Approximate values from a learned model for known or invented materials

[ML-r²SCAN] YbCu4W8 (I4/mmm, #139) (remark: probably metallic, and in good metals electrons carry most of the heat): lower limit of lattice thermal conductivity = 0.85 W/(m K)
[ML-r²SCAN] Sr24Ni7PdN4 (P21/c, #14): electrical resistivity times electron mean free path (ρ·λ) for transport along the best axis = 51.2 ×10⁻¹⁶ Ω m²